These calculated values have been blurred a little, so none is exact.

The approximate r2SCAN result for the highest transition state energy for dopant hopping of As migration by the vacancy mechanism in SiC (P63mc, 4H, on Si's site, paired with a vacancy of Si, charge -2, unpaired electrons: 1) is about 2.34 eV.
If approximate r2SCAN is used for Te migration by the vacancy mechanism in SiC (P63mc, 4H, on Si's site, paired with a vacancy of Si, charge +1, unpaired electrons: 1), the resulting highest transition state energy for dopant hopping is 4.12 eV.
In the case of Nb migration by the vacancy mechanism in NiSi (Pnma, orthorhombic, on Ni's site, paired with a vacancy of Ni), the highest transition state energy for dopant hopping from approximate r2SCAN is 1.16 eV.
The approximate HSE06 value of the highest transition state energy for dopant hopping for diffusion of the Mg_Ca-V_Ca complex in CaF₂ (calcium fluoride) (Fm-3m, cubic, fluorite-type, charge state -2) is 0.94 eV.
Method: approximate HSE06; property: highest transition state energy for dopant hopping; structure: B migration by the vacancy mechanism in SiC (F-43m, 3C, on C's site, paired with a vacancy of C, charge +1); value: about 4.10 eV.
For B migration by the vacancy mechanism in GaSb (F-43m, zinc-blende, on Ga's site, paired with a vacancy of Ga, charge -3), the highest transition state energy for dopant hopping at the approximate HSE06 level of theory is about 2.74 eV.
Checked the approximate r2SCAN highest transition state energy for dopant hopping for diffusion of the Pt_Mo-V_Mo complex in Mo (molybdenum) and got about 0.9 eV.
The approximate HSE06 result for the highest transition state energy for dopant hopping of diffusion of the Mg_Be-V_Be complex in BeO (beryllium oxide) (P6₃mc, hexagonal, wurtzite, charge state -2) is about 0.5 eV.
What does approximate r2SCAN give for the highest transition state energy for dopant hopping of Ni migration by the vacancy mechanism in ZnS (F-43m, zinc-blende, on Zn's site, paired with a vacancy of Zn, charge -2, unpaired electrons: 2)? 0.8 eV.
With approximate r2SCAN, the highest transition state energy for dopant hopping for diffusion of the Fe_In-V_In complex in In₂O₃ (indium oxide) (Ia-3, cubic, bixbyite, charge state -3, unpaired electrons: 5) is 1.78 eV.
For the highest transition state energy for dopant hopping for diffusion of the Re_Au-V_Au complex in Au (gold), the approximate r2SCAN value is 0.70 eV.
The predicted highest transition state energy for dopant hopping for diffusion of the S_O-V_O complex in SiO₂ (silica) (P3₂21, trigonal, α-quartz, charge state +2) (remark: r2SCAN's barrier changed by +0.54 eV from the smaller supercell to the larger, so it may not be converged in the cell's size; The r2SCAN search in 72 sites also met a path whose top is at only about 2.7 eV; The lowest form's or the saddle's largest moves, in the smaller cell and then in HSE06, add up to over 0.8 Å, so HSE06's value is less sure), using approximate r2SCAN, is 4.35 eV.
If you need the highest transition state energy for dopant hopping for Te migration by the vacancy mechanism in SiC (F-43m, 3C, on Si's site, paired with a vacancy of Si, charge 0) (remark: r2SCAN's barrier changed by +0.47 eV from the smaller supercell to the larger, so it may not be converged in the cell's size; The program warned of excitonic_instability at the lowest form or on the highest hop, so an electronic state may not be the lowest; At the highest saddle the closed shell isn't the lowest electronic state), approximate r2SCAN gives about 3.69 eV.
The highest transition state energy for dopant hopping for diffusion of the Si_Ti-V_Ti complex in TiO₂ (titanium dioxide) (P4₂/mnm, tetragonal, rutile, charge state -4), according to approximate r2SCAN, is about 1.49 eV.
Turning to diffusion of the Al_C-V_C complex in C (carbon) (Fd-3m, cubic, diamond-cubic, charge state -2, unpaired electrons: 1) (remark: The r2SCAN search in the smaller supercell gave a path whose top lies 0.2 eV above this path's highest saddle in that same cell), the approximate HSE06 highest transition state energy for dopant hopping amounts to about 7.0 eV.
Checked the approximate r2SCAN highest transition state energy for dopant hopping for diffusion of the O_N-V_N complex in GaN (gallium nitride) (charge state +2) (remark: The guest and the vacancy have formal charges of one sign, so they may repel, and be kept together only by the definition) and got about 3.52 eV.
